crystal, symmetry, case, functional, remark, result
NaAg2, "P63/mmc, No. 194", -, ML-r2SCAN meta-GGA, -, bulk modulus B 54 GPa
BaZrO3, "Pm-3m, No. 221", "N-on-O substitution, Δμ at the growth limit of lowest defect ΔHf", ML-r2SCAN with HSE06 band edges, further charges may be stable, defect formation energy E^f for a mid-gap Fermi level 1.46 eV
amorphous Si43Te45Se12, -, -, ML-r2SCAN+D3, a learned potential made the glass, estimated gap without tail states 1.49 eV
Ca3Co(CN)3, "Cm, No. 8", -, ML-r2SCAN meta-GGA, -, mh* 2.10 m_0
PbHfO3/KTa0.5Sb0.5O3 on NdScO3(001), -, -, an ML model of a dielectric-dependent hybrid + spin-orbit coupling, this method failed a lab check, VBM of PbHfO3 relative to KTa0.5Sb0.5O3 1.24 eV
"InAs/In0.5625Al0.0625Ga0.375As0.5Sb0.5 interface, (001) orientation, at the in-plane lattice constant of GaSb", -, -, ML-HSE06 + spin-orbit coupling, this method failed a lab check, VBM of InAs relative to In0.5625Al0.0625Ga0.375As0.5Sb0.5 -0.32 eV
Ca6Ga2Bi4O15, "I-42d, No. 122", -, ML-r2SCAN meta-GGA, -, bulk modulus B 73 GPa
film of Pb3Cu on a-HfO2, -, -, ML-r2SCAN meta-GGA, a learned potential made the glass, unrelaxed Wad 0.20 J/m2
SiO2, P42/nmc, (102) surface, ML-r2SCAN meta-GGA, -, ionization potential (IP) 8.11 eV
Zn7MnO6(AsO4)2, "P3, No. 143", -, ML-r2SCAN+U+rVV10, -, shear modulus 38.0 GPa
AlO (010) surface, "Pbca, No. 61", -, ML-r2SCAN meta-GGA, -, surface energy σ 1.45 J/m2
"orthorhombic Co2Si(100) contact on α-Li3N(11-20), fit 2", -, -, ML-r2SCAN+rVV10 with HSE06 band edges, this method failed a lab check, n-type Schottky barrier 0.57 eV
C12H6Cl6N2O, "C2/c, No. 15", -, ML-r2SCAN+rVV10, -, mh* 7.7 m_0
P4/nmm Ta2Se(001) on Imma Zn2SnO4(001) [spinel (100)], -, -, ML-r2SCAN+rVV10 with HSE06 band edges, this method failed a lab check, n-type Schottky barrier 0.37 eV
Ge28In13Si36Te23 glass, -, -, ML-r2SCAN+rVV10, a learned potential made the glass, elastic modulus (E) 56 GPa
Ac2Fe2BiSbO12, P3, -, ML-r2SCAN+U, -, shear modulus 48.7 GPa
thortveitite-type Cu2As2O7, -, -, ML-HSE06 hybrid DFT, -, optical permittivity ε_opt 3.47
Al-terminated LiAlO2(101) with a Pd(001) overlayer, -, -, ML-r2SCAN+rVV10 with HSE06 band edges, -, n-type Schottky barrier 3.73 eV
amorphous Hf0.9Mg0.1O1.38N0.35 on Si3Ge, -, -, ML-r2SCAN with hybrid band edges, a learned potential made the glass; this method failed a lab check, ΔEc (Hf0.9Mg0.1O1.38N0.35 relative to Si3Ge) 1.50 eV
Ga0.44In0.43Te0.09Ti0.04O1.565 glass, -, -, ML-r2SCAN meta-GGA, a learned potential made the glass, static dielectric constant 14.6
TmSbO4, "P-1, No. 2", -, ML-r2SCANh, -, optical permittivity ε_opt 3.84
La4CrRh3N12 (111) surface, "Cmm2, No. 35", -, ML-RPBE, -, energy of adsorption of OH (GGA-RPBE) -0.67 eV
film of Ta3Pt on a-HfSiO4, -, -, ML-r2SCAN meta-GGA, a learned potential made the glass, unrelaxed Wad 2.10 J/m2
Ag4As2Se7, "C2/c, No. 15", "vacant Ag site, Δμ at the growth limit of lowest defect ΔHf", ML-r2SCAN with HSE06 band edges, further charges may be stable, defect formation energy E^f for a mid-gap Fermi level 0.16 eV
NaAl4O5(OH)3, Cm, -, ML-r2SCAN meta-GGA, without LO-TO splitting, top zone-centre optical mode 3052 cm^-1
ordered W0.5Mo0.5O3 (0001) surface, "R3m, No. 160", from the bulk band edges, ML-r2SCAN meta-GGA, -, ionization potential (IP) 8.89 eV
Rb2TiIr3O12, C2, -, ML-r2SCAN meta-GGA, -, estimated electronic band gap 0.00 eV
Y2Ge2O7, "Fd-3m, No. 227", Ga-on-Ge substitution, "an ML model of the study of a defect (r2SCAN, against HSE06's band edges)", further charges may be stable, "defect formation energy for a midgap Fermi level, minimized over the allowed atomic chemical potentials 0.17 eV"
Ge28S48Si24 glass, -, -, ML-r2SCAN+D3, a learned potential made the glass, formation energy per atom -0.30 eV atom⁻¹
HfTeSIBr, "P21, No. 4", -, ML-rev-vdW-DF2, -, formation enthalpy -0.94 eV atom⁻¹
In2Bi, P63/mmc, (10-10) surface, ML-r2SCAN meta-GGA, -, WF 3.98 eV
Al0.54Si0.43B0.03O1.715 glass, -, -, ML-r2SCAN with HSE06's shift, a learned potential made the glass; this method failed a lab check, estimated optical band gap (Tauc) 6.24 eV